ML estimates for real and hypothetical materials.

Calculations on a TaCo2Ga contact to SiGe(110) with ML-r2SCAN with HSE06 band edges (remark: this method failed a lab check) yield an electron barrier of 0.61 eV.
With ML-r2SCAN with HSE06 band edges, we obtain for an YCu2 contact to Ga2AsP(001) (remark: this method failed a lab check) an electron barrier of 0.74 eV.
With ML-r2SCAN with HSE06 band edges, we obtain for a Ni3Sn4 contact to 4H-SiC(0001) (remark: this method failed a lab check) an electron barrier of 1.41 eV.
Calculations on a Tl contact to β-Ga2O3(001) with ML-r2SCAN with HSE06 band edges (remark: this method failed a lab check) yield an electron barrier of 0.82 eV.
Calculations on a RuSb contact to Ga2AsSb(001) with ML-r2SCAN with HSE06 band edges (remark: this method failed a lab check) yield an electron barrier of 0.23 eV.
With ML-r2SCAN with HSE06 band edges, we obtain for a ScSe contact to ZnTe(001) (remark: this method failed a lab check) an electron barrier of 1.13 eV.
Calculations on a ScRh3 contact to ZnTe(001) with ML-r2SCAN with HSE06 band edges (remark: this method failed a lab check) yield an electron barrier of 1.08 eV.
With ML-r2SCAN with HSE06 band edges, we obtain for a CuZn contact to GaP(110) (remark: this method failed a lab check) an electron barrier of 1.33 eV.
With ML-r2SCAN with HSE06 band edges, we obtain for a MoAl5 contact to Si(100) (remark: this method failed a lab check) an electron barrier of 0.46 eV.
Calculations on a HfGa2 contact to AlN(10-10) with ML-r2SCAN with HSE06 band edges (remark: this method failed a lab check) yield an electron barrier of 2.40 eV.
With ML-r2SCAN with HSE06 band edges, we obtain for PtSn on c-BN(001) (remark: this method failed a lab check) an electron barrier of 3.35 eV.
With ML-r2SCAN with HSE06 band edges, we obtain for an Y5Ge3 contact to 6H-SiC(000-1) (remark: this method failed a lab check) an electron barrier of 1.76 eV.
With ML-r2SCAN with HSE06 band edges, we obtain for Cd on GaN(000-1) (remark: this method failed a lab check) an electron barrier of 2.14 eV.
With ML-r2SCAN with HSE06 band edges, we obtain for a HfSi2 contact to β-Ga2O3(100) (remark: this method failed a lab check) an electron barrier of 0.10 eV.
With ML-r2SCAN with HSE06 band edges, we obtain for a TiCu2Al contact to Si(100), with Bi segregation (remark: this method failed a lab check) an electron barrier of 0.26 eV.
Calculations on a Zr5Ge3 contact to H-terminated diamond(100) with ML-r2SCAN with HSE06 band edges (remark: this method failed a lab check) yield an electron barrier of 4.71 eV.
Calculations on a CaAu5 contact to diamond(111) with ML-r2SCAN with HSE06 band edges (remark: this method failed a lab check) yield an electron barrier of 4.01 eV.
Calculations on a MgPd contact to AlGaN2(0001) with ML-r2SCAN with HSE06 band edges (remark: this method failed a lab check) yield an electron barrier of 1.89 eV.
Calculations on a ReSi contact to Ga2AsSb(001) with ML-r2SCAN with HSE06 band edges (remark: this method failed a lab check) yield an electron barrier of 0.17 eV.
Calculations on a TaIr contact to Ga2AsSb(001) with ML-r2SCAN with HSE06 band edges (remark: this method failed a lab check) yield an electron barrier of 0.10 eV.
Calculations on a ScAl3 contact to InGaAs2(110) with ML-r2SCAN with HSE06 band edges (remark: this method failed a lab check) yield an electron barrier of -0.19 eV.
With ML-r2SCAN with HSE06 band edges, we obtain for NbB on Ge(001) (remark: this method failed a lab check) an electron barrier of 0.57 eV.
Calculations on Pt2Te3 on 6H-SiC(000-1) with ML-r2SCAN with HSE06 band edges (remark: this method failed a lab check) yield an electron barrier of 1.30 eV.
Calculations on an YCu2 contact to InAlAs2(001) with ML-r2SCAN with HSE06 band edges (remark: this method failed a lab check) yield an electron barrier of 0.21 eV.